Estimates from a network trained on simulations for materials that may not exist (not first-principles results)

We ran ML-r2SCAN+rVV10 on a neutral S vacancy (V_S) in tetragonal Ag2 Hg1 S4 Sn1 (space group I-42m, #121) (S-rich regime) and found that its formation energy E_f is 1.42 eV.
We ran ML-r2SCAN+rVV10 on cubic Ge1 Pd1 S1 (space group P2_13, #198) (temperature: 300) and found that its isotopically pure average lattice thermal conductivity at 300 K (r2SCAN, BTE) is 22.6 W m⁻¹ K⁻¹.
We ran ML-r2SCAN+rVV10 on monoclinic Ra3 S4 Sn1(1 2 1) surface (space group P2/c, #13) and found that its E_surf is 0.41 J/m^2.
We ran ML-r2SCAN+rVV10 with HSE06 band edges on AlPO4(10−12) with an Au(111) overlayer and found that its n-type Schottky barrier height is 3.43 eV.
When F vacancy (V_F) diffusion in tetragonal Ba2 F2 Fe2 O1 Se2 (space group I4/mmm, #139) (ion charge: -1, path: the easiest) is calculated with ML-HSE06 on a learned potential's paths, the migration energy is 0.68 eV.
When monoclinic As6 Cu6 Ni9 O40 P4 (space group C2/c, #15) (T = 300 K) is calculated with ML-r²SCAN, the kL (no isotope scattering) is 2.49 W m⁻¹ K⁻¹.
When Se-S-Sb-Ge glass (31 at.% S, 19 at.% Sb and 11 at.% Ge, balance Se) is calculated with ML-r2SCAN+D3 (remark: a learned potential made the glass), the E_form is -0.15 eV per atom.
We ran ML-r2SCAN+rVV10 on a PdBi2 contact to monolayer phosphorene and found that its unrelaxed W_sep is 0.42 J/m^2.
When monoclinic B1 Cu1 Mg14 S16(2 0 -1) surface (space group Cm, #8) is calculated with ML-r²SCAN, the IP is 4.80 eV.
When monolayer phosphorene on 1T-TaS2 is calculated with ML-r2SCAN+rVV10, the unrelaxed W_sep is 0.31 J/m^2.
When trigonal Al1 Ca1 Ga1 N4 Si1 (space group P3_1, #144) is calculated with ML-r²SCAN, the electronic contribution to the dielectric constant from r2SCAN is 4.74.
When rhombohedral As1 In1 K2 P1 Sb6 Sn1 (space group R-3, #148) is calculated with ML-r²SCAN, the isotopically pure average lattice thermal conductivity at 300 K (r2SCAN, BTE) is 0.84 W m⁻¹ K⁻¹.